Machine-learning estimates for possibly hypothetical materials

ML-DFT (r2SCAN) predicts that the (10-12) surface of KNa2RhH6 (P-3m1) has a valence band maximum below the vacuum level of 4.39 eV. ML-r2SCAN+rVV10 gives the (11-20) surface plane of AgPbBr3 (R3c, #161) a valence band maximum below the vacuum level of 6.38 eV. ML-r2SCAN+rVV10 predicts that the (103) surface plane of C16H12N2O5 (P-1, #2) has a valence band maximum below the vacuum level of 5.71 eV. ML-r2SCAN+rVV10 predicts that the (100) surface plane of LiGaSnSe4 (I-4, #82) has a valence band maximum below the vacuum level of 6.14 eV.